Within ML-r2SCAN+rVV10, GeSeS (P-1) is found to have a mean electron effective mass of 0.63 electron masses.
Within ML-r2SCAN+rVV10, a-Si27.4Na5.4Ti3.2O64 (remark: a learned potential made the glass) is found to have a Young's modulus of 59 GPa.
Within ML-r2SCAN, the yttrium tantalum silicide Y2Ta3Si4 (#14) is found to have a shear modulus of 108 GPa.
Fm-3m potassium chloride (100) grown on F-43m indium phosphide (110) was studied in ML-r2SCAN+rVV10 (remark: this method failed a lab check), where its work of separation equals 0.26 J/m².
a-SiSeS (atomic ratio Si:Se:S = 26:44:30) was studied in ML-r2SCAN+D3 (remark: a learned potential made the glass), where its formation energy equals -0.39 eV/atom.
amorphous Hf46Ge42Al12 oxide was studied in ML-r2SCAN+rVV10 (remark: a learned potential made the glass), where its formation energy equals -2.80 eV/atom.
Within ML-r2SCAN, calcium metaplumbate (#62) is found to have a hole mass of 1.76 m_e.
Within ML-r2SCAN, amorphous Sr50Y30Ti15Ni5 oxide (remark: a learned potential made the glass) is found to have a static dielectric constant of 15.5.
Within ML-r2SCAN+rVV10, GeLi2S4Si(0 1 0) surface (#31) (from the bulk band edges) is found to have an ionization potential of 5.46 eV.
Within ML-r2SCAN+rVV10, I-42d AgAlSe2(101) on P21/c ZrO2(110) (remark: this method failed a lab check) is found to have a work of separation of 1.15 J/m².
Si on Ga's site in Ag2InGaO4 (P-3m1) was studied in ML-r2SCAN with HSE06 band edges (remark: further charges may be stable), where its transition level above valence band (+1/0) equals 1.69 eV.
a-Zr25.8Si8.1O62.8N3.3 was studied in ML-r2SCAN+rVV10 (remark: a learned potential made the glass), where its Young's modulus equals 122 GPa.
Fm-3m strontium sulfide (100) grown on Im-3m tungsten(100) was studied in ML-r2SCAN+rVV10 (remark: this method failed a lab check), where its work of separation equals 1.54 J/m².
Within ML-r2SCAN+rVV10, C11H10N2O (#9) is found to have a hole mass of 8.7 m_e.
The Pt_Nb–Nb_Pt double antisite in Nb-Pt compound Nb3Pt (#223) (charge: 0) was studied in ML-r2SCAN, where its energy to exchange two nearby atoms equals 0.72 eV.
A (0 1 0) slab of titanium chromium carbide TiCr2C2 (#63) was studied in ML-r2SCAN, where its work function equals 4.24 eV.
Within ML-r2SCAN+rVV10, Cs2GeS4(0 0 1) surface (#12) is found to have a surface energy of 0.22 J/m².
the Fm-3m lithium telluride (110)/I4/mmm bismuth oxyselenide (103) interface was studied in ML-r2SCAN+rVV10 with HSE06 band edges, where its valence offset (film less substrate) equals 0.49 eV.
Within ML-r2SCAN, BaNOSc (#29) is found to have an electronic permittivity of 4.83.
Within an ML model of a dielectric-dependent hybrid+SOC, a sodium tantalate/strontium stannate heterostructure, coherently strained to (001)-oriented KTaO3 (remark: this method failed a lab check) is found to have a hole barrier from the first layer into the second of 0.50 eV.
Within ML-r2SCAN, O7S6Te2Y6 (#8) is found to have a predicted band gap of 1.51 eV.
A (0 1 0) slab of cesium mercury tin selenide Cs2HgSnSe4 (#13) (from the bulk band edges) was studied in ML-r2SCAN+rVV10, where its ionization potential equals 5.02 eV.
Within ML-r2SCAN+rVV10 with HSE06 band edges, La_Se in P6Sb4Se18 (#14) (remark: further charges may be stable) is found to have a transition level above valence band (+1/0) of 1.25 eV.
Mo2SeS3 (P3m1) was studied in ML-r2SCAN and r2SCAN+rVV10, where its electronic permittivity equals 12.2.